Every entry in this file is a machine-learned estimate of what the listed functional would return, not a calculated or measured result. Some random noise has been added.

For one chromium atom in an interstitial position bound to the Sn2V complex in α-germanium, the interstitial trapping energy (energy before capture minus energy after, neutral charge states throughout) expected from ML-predicted HSE06 is 2.0 eV.
Question: For As(Ge)–S(i) in zinc-blende Si0.5Ge0.5 (No. 216, long-range-ordered alloy), what is the complex binding energy for neutral pair from neutral constituents (isolated defects minus complex) in ML-predicted HSE06? Answer: about 0.9 eV.
With exchange and correlation described by ML-predicted HSE06, the trap binding energy (last interstitial only, all species neutral, positive if trapped) for a complex of one vacancy and four Sb on adjoining lattice sites in diamond cubic Si (#227) with the silver interstitial attached is 2.2 eV.
If ML-predicted HSE06 is used for a vacancy with one Sb and two Mg on neighbouring lattice sites in diamond-cubic Ge (Fd-3m) (remark: all defects neutral), the resulting overall binding energy is 4.8 eV.
The predicted binding energy Eb (neutral defects, positive if bound) for Ge on Si's site next to interstitial Ru in diamond cubic Si (Fd-3m), using ML-predicted HSE06, is about 0.3 eV.
The value we adopt for the ML-predicted HSE06 total binding energy of a complex of one vacancy and two Bi and two B on adjoining lattice sites in diamond-cubic Ge (remark: all defects neutral) is 3.6 eV.
Modelling interstitial Ta next to interstitial Zn in zinc-blende SiGe (F-43m, an ordered alloy) with ML-predicted HSE06, one finds that the pair binding energy (energy released on pairing) for neutral defects is 0.80 eV.
We consider a Pt interstitial next to a Mg substitutional in diamond-cubic Ge (Fd-3m), for which the ML-predicted HSE06 binding energy (positive if bound) for neutral pair from neutral constituents is 1.7 eV.
Property: binding energy Eb for neutral pair from neutral constituents (energy cost of separating the pair); system: a Na–As defect pair (Na_i–As_Ge) in Ge; ML-predicted HSE06 value: -0.12 eV.
Checked the ML-predicted HSE06 E_bind (> 0 is attractive) for neutral pair from neutral constituents for Fe on Ge's site next to Ti on Ge's site in diamond-cubic Ge (Fd-3m) and got 1.50 eV.
For a single tantalum interstitial attached to a single Zn3V defect in elemental silicon (remark: all defects neutral), the ML-predicted HSE06 stepwise interstitial binding energy is 2.4 eV.
As for interstitial vanadium added to a monovacancy with one Sn substituted in its first shell in diamond cubic Si (Fd3̄m) (remark: all defects neutral), the binding energy of the added interstitial with ML-predicted HSE06 comes out at 2.18 eV.
The table lists the ML-predicted HSE06 association energy (neutral defects, energy cost of separating the pair) for a platinum–zirconium defect pair ($\mathrm{Pt_{Ge}}$–$\mathrm{Zr_{Ge}}$) in diamond-cubic Ge (#227) as 1.3 eV.
Based on ML-predicted HSE06, the binding energy (neutral defects, positive = bound) for the cobalt–silver complex (Co_Si–Ag_i) in diamond cubic silicon is estimated at 1.64 eV.
